Approximate values from a learned model for materials that may not exist (not calculations).

Mg$_2$ZrSn$_2$Se$_4$S$_4$ [C2] by ML-HSE06 → predicted band gap 1.56 eV
CaGe(BO$_3$)$_2$ [R-3] by ML-GW (G₀W₀@r²SCAN) → predicted band gap 8.04 eV
Pt$_3$HfO$_8$ [R-3m] by ML-HSE06 → predicted band gap 3.25 eV
La$_3$Pa$_3$Hf$_2$O$_{16}$ [Im-3m] by ML-HSE06 → predicted band gap 4.65 eV
CdCl$_2$·2H$_2$O [C2/m] by ML-HSE06 → predicted band gap 5.22 eV
CdSiSb$_2$ [P-4m2] by ML-HSE06 → predicted band gap 0.00 eV
AlPuV2O6 [R3] by ML-HSE06 → predicted band gap 1.76 eV
Y$_2$Co$_3$P$_4$ [P-4m2] by ML-HSE06 → predicted band gap 0.00 eV
La$_6$MgZn$_5$ [Immm] by ML-HSE06 → predicted band gap 0.00 eV
K$_2$(SeH)Br [P2$_1$/m] by ML-HSE06 → predicted band gap 4.14 eV
Ba3EuSn12O16 [P-6] by ML-HSE06 → predicted band gap 1.36 eV
Fe$_4$Ni$_2$At$_3$Cl$_9$ [P2/m] by ML-HSE06 → predicted band gap 2.32 eV
TiNbVZnO$_8$ [C2/c] by ML-HSE06 → predicted band gap 3.69 eV
HgCd3Se4 [P-43m] by ML-GW (G₀W₀@r²SCAN) → predicted band gap 1.13 eV
InGa$_2$P$_3$ [Cmc2$_1$] by ML-DD-r²SCANH with spin-orbit coupling → predicted band gap 2.19 eV
Fe4Co3Si [Pmm2] by ML-HSE06 → predicted band gap 0.00 eV
C$_{16}$H$_{11}$N$_5$S$_2$ [P-1] by ML-HSE06 → predicted band gap 2.63 eV
C12H12Cl2CuNb4O10 [P-1] by ML-HSE06 → predicted band gap 2.81 eV
UZnAsO [R-3m] by ML-HSE06 → predicted band gap 0.64 eV
ZnInCu$_2$SnSeS$_4$ [P2/c] by ML-GW (G₀W₀@HSE06) → predicted band gap 0.50 eV
Zr$_8$Ge$_7$SnO$_{32}$ [I-4] by ML-HSE06 → predicted band gap 5.60 eV
Na$_3$Ga$_3$Te$_2$O$_{12}$ [Ia-3d] by ML-HSE06 → predicted band gap 4.10 eV
Na$_5$NpGa$_6$ [C2/m] by ML-HSE06 → predicted band gap 0.00 eV
Ba3Bi2As4 [C2/m] by ML-HSE06 → predicted band gap 0.00 eV
Zr$_7$TiW$_{16}$O$_{64}$ [C2/m] by ML-HSE06 → predicted band gap 4.47 eV
(NO$_2$)$_8$(SbClF$_5$)(SbF$_6$)$_7$ [Amm2] by ML-HSE06+D3 → predicted band gap 4.94 eV
Mg$_2$Al$_2$Te$_5$ [P1] by ML-G0W0 with spin-orbit coupling → predicted band gap 3.21 eV
Rb$_2$LiNbTe$_4$ [Fddd] by ML-HSE06 → predicted band gap 1.70 eV
Be$_2$Ga$_4$Si$_5$As$_9$ [C2/c] by ML-HSE06 → predicted band gap 0.63 eV
C9H3F5O2 [P1] by ML-HSE06 → predicted band gap 3.97 eV
BaCuZnSTe [Pnma] by ML-HSE06+D3 → predicted band gap 0.88 eV
Mg14MnTiO16 [P-1] by ML-HSE06 → predicted band gap 2.38 eV